{"compound": "(1 1 2)-oriented Ta4AsSe surface", "space_group": "P4mm, #99", "method": "ML-DFT (r2SCAN)", "WF [eV]": 3.9}
{"compound": "Rb2Li14Zr3O14", "space_group": "Immm", "method": "ML-DFT (r2SCAN)", "remark": "without LO-TO splitting", "highest-frequency Γ mode without LO–TO splitting [cm-1]": 750}
{"compound": "Nb3WGa2C2", "space_group": "P3m1, #156", "method": "ML-DFT (r2SCAN)", "B_0 [GPa]": 200}
{"compound": "(1 2 0)-oriented Hg8Cd7PtO16 surface", "space_group": "C2/m, #12", "method": "ML-DFT (r2SCAN)", "ionisation energy [eV]": 4.4}
{"compound": "interface between ErAu2 and diamond (110)", "method": "ML-r2SCAN with HSE06 band edges", "remark": "this method failed a lab check; 4f levels left out", "n-type Schottky barrier height [eV]": 4.1}
{"compound": "Ba2MgIn2As4", "space_group": "C2/m, #12", "method": "ML-r2SCAN+rVV10", "hole effective mass m_p* [m0]": 0.6}
{"compound": "(10-11)-oriented Rh3InSb surface", "space_group": "P6_3/m, #176", "method": "ML-DFT (r2SCAN)", "WF [eV]": 4.5}
{"compound": "ZnMn2WN4", "space_group": "Pmn2_1, #31", "system": "vacant N site", "method": "ML-hybrid DFT (HSE06)", "remark": "further charges may be stable", "(+/0) charge transition level above the VBM [eV]": 1.9}